Machine-learning estimates, not calculations

Q: What does ML-estimated r2SCAN+rVV10 give for GeSe(100) (Pnma) covered by BaSe(100) (Fm-3m)?
A: The separation work is 0.52 J/m².

Task: estimate the ML-estimated r2SCAN+rVV10 result for CuZn(110) on Mo2C(110) (ζ-Fe2N structure) (remark: this method has passed no lab check, and failed one on pairs that react).
Answer: ideal work of separation (W_sep) 3.24 J/m²

Task: estimate the ML-estimated r2SCAN+rVV10 result for TiO2(101) (I41/amd) covered by BaAu2P4(001) (Fddd).
Answer: separation work 0.66 J/m²

Q: What does ML-estimated r2SCAN+rVV10 give for 6H SiC(0001)A covered by MgPSe3(0001) (R-3)?
A: The separation work is 0.56 J/m².

Task: estimate the ML-estimated r2SCAN+rVV10 result for Fd-3m MgRh2O4(100) on P4/nmm PrOBr(001).
Answer: separation work 1.39 J/m²

Q: What does ML-estimated r2SCAN+rVV10 give for BeTe(111)B (F-43m) covered by Co2FeAl(111) (Fm-3m) (remark: this method failed a lab check: work of separation)?
A: The separation work is 2.02 J/m².

Q: What does ML-estimated r2SCAN+rVV10 give for InSe(0001) (P-6m2) covered by Cs2P3(001) (Fmmm)?
A: The separation work is 0.23 J/m².

Q: What does ML-estimated r2SCAN+rVV10 give for Ce(001) on Mg-ended KMgF3(001) (cubic perovskite structure) (remark: this method failed a lab check: a work of adhesion's change between two substrates)?
A: The ideal work of separation (W_sep) is 0.73 J/m².

Q: What does ML-estimated r2SCAN+rVV10 give for HfSi(001) (Pnma) covered by LaSn3(111) (Pm-3m)?
A: The separation work is 1.82 J/m².

Task: estimate the ML-estimated r2SCAN+rVV10 result for an In(101) coating on SrVO3(110) (cubic perovskite type) (remark: this method has passed no lab check, and failed one on pairs that react).
Answer: ideal work of separation (W_sep) 0.65 J/m²

Q: What does ML-estimated r2SCAN+rVV10 give for FeNi3(100) (Pm-3m) covered by ScS(100) (Fm-3m)?
A: The separation work is 2.5 J/m².

Task: estimate the ML-estimated r2SCAN+rVV10 result for Li(111) (Im-3m) covered by NdB6(111) (Pm-3m).
Answer: separation work 1.54 J/m²

Q: What does ML-estimated r2SCAN+rVV10 give for CuZn(110) on LaInO3(001) (orthorhombic perovskite structure) (remark: this method failed a lab check: a work of adhesion's change between two substrates)?
A: The ideal work of separation (W_sep) is 1.38 J/m².

Q: What does ML-estimated r2SCAN+rVV10 give for a Pd(111) coating on NaCl(001) (rock salt type) (remark: this method failed a lab check: a work of adhesion's change between two substrates)?
A: The ideal work of separation (W_sep) is 0.59 J/m².

Task: estimate the ML-estimated r2SCAN+rVV10 result for BiTi8O7(010) (Cmmm) covered by Be(0001) (P63/mmc).
Answer: separation work 1.78 J/m²

Q: What does ML-estimated r2SCAN+rVV10 give for In2O3(110) (Ia-3) covered by HoHg(110) (Pm-3m) (remark: this method failed a lab check: work of separation)?
A: The separation work is 3.29 J/m².